{"compound": "monoclinic sodium magnesium beryllium sulfide Na3MgBe2S12", "space_group": "Cc", "method": "ML-r2SCAN", "direction-averaged phonon thermal conductivity of the isotopically pure crystal at 300 K from the Boltzmann transport equation with r2SCAN [W/(m·K)]": 0.67}
{"compound": "monoclinic Zr-Ga-Fe compound Zr2Ga4Fe5", "space_group": "P21", "method": "ML-r2SCAN, from the Fermi surface", "⟨ħω_p⟩ [eV]": 2.13}
{"compound": "monoclinic KAsS3 (001)", "space_group": "P21", "method": "ML-r2SCAN+rVV10", "E_surf [J m⁻²]": 0.23}
{"compound": "YAu on CdSe(0001)", "method": "ML-r2SCAN", "interfacial energy γ [J m⁻²]": -1.26}
{"compound": "Cu3Au(111) on KBr(110) (rock salt structure)", "method": "ML-r2SCAN+rVV10 with HSE06 band edges", "ΦBn [eV]": 2.47}
{"compound": "orthorhombic GeCl2", "space_group": "Pnma", "method": "ML-r2SCAN+rVV10", "remark": "without LO-TO splitting", "maximum zone-center phonon frequency (no LO-TO splitting) [cm⁻¹]": 304}
{"compound": "Ti0.17As0.13Se0.7 glass", "method": "ML-r2SCAN+rVV10", "remark": "a learned potential made the glass", "ΔE_form [eV/atom]": -0.46}
{"compound": "monoclinic Nb-Ni compound NbNi (20-1)", "space_group": "P2/m", "method": "ML-r2SCAN", "WF [eV]": 4.43}